Ge2SiAs3 (space group C2/m), C on As's site by ML-r2SCAN+rVV10 with HSE06 band edges (remark: further charges may be stable) => transition level ε(0/1−) measured down from the CBM 1.00 eV
Ca5Ge3O11 (space group P-1), N on O's site by ML-r2SCAN with HSE06 band edges (remark: further charges may be stable) => transition level ε(0/1−) measured down from the CBM 3.63 eV